Surrogate-model predictions

Formula; Method; Work of separation [J/m²]
Ca2ZnN2(110) (I4/mmm)/Ba2TiSi2O8(110) (P4bm) stack; surrogate r2SCAN+rVV10; 1.8
TiN(100) (Fm-3m)/SrGa4(112) (I4/mmm) stack; surrogate r2SCAN+rVV10; 1.2